Surrogate-model predictions for known or invented materials (not simulated directly):

ML-DFT (r2SCAN) run on NiPd on amorphous SiO2 (remark: a learned potential made the glass) finished: unrelaxed Wad = 0.53 J/m2
ML-DFT (r2SCAN) run on Mo2VB2 [Pnnm], (010) surface finished: specific surface energy = 3.50 J/m2